Machine-learning estimates, not calculations

P on Ga's site next to interstitial Cr in wurtzite GaN was studied in ML-predicted HSE06 (remark: shallow levels aren't counted), where its charge transition level (+3/+2) below the conduction band minimum equals 1.78 eV.
Within ML-estimated HSE06, B on La's site next to Sc on La's site in hexagonal La2O3 (space group P-3m1) (remark: shallow levels aren't counted) is found to have a CBM-referenced depth of ε(+1/0) of 4.52 eV.
Within surrogate HSE06, Ag substituting for Sn next to a vacant Sn site in rutile SnO2 (remark: shallow levels aren't counted) is found to have a E_C − ε(+2/+1) of 2.8 eV.
Within ML-estimated HSE06, Si on Al's site next to interstitial C in wurtzite AlN (space group P63mc) (remark: shallow levels aren't counted) is found to have a +3/+2 level below the conduction band minimum of 4.6 eV.
Within estimated HSE06, the first-neighbour pair formed by substitutional Lu on the Hf site and one Mg atom in place of a host Hf atom in monoclinic HfO2 (space group P21/c) (remark: shallow levels aren't counted) is found to have a transition level below conduction band (0/-1) of 4.75 eV.
A single Na interstitial with Y occupying one Si site as its nearest neighbour in α-quartz SiO2 was studied in surrogate HSE06 (remark: shallow levels aren't counted), where its CBM-referenced depth of ε(+1/0) equals 6.55 eV.
Within surrogate HSE06, an O_i interstitial beside a potassium interstitial in β-Ga2O3 (remark: shallow levels aren't counted) is found to have a E_C − ε(+2/+1) of 3.19 eV.
The As_O substitutional defect immediately neighbouring Cl on the O sublattice in monoclinic ZrO2 was studied in estimated HSE06 (remark: shallow levels aren't counted), where its transition level below conduction band (+8/+6) equals 4.5 eV.
Within ML-predicted HSE06, the nearest-neighbour configuration of a single S atom replacing Ge and the O_i defect in germanium (remark: shallow levels aren't counted) is found to have a +2/+1 thermodynamic level below the CBM of 0.47 eV.
F at a site normally held by Si directly beside one Au atom in place of a host Si atom in Si-I was studied in ML-estimated HSE06 (remark: shallow levels aren't counted), where its depth of the 0/-1 level below the CBM equals 0.24 eV.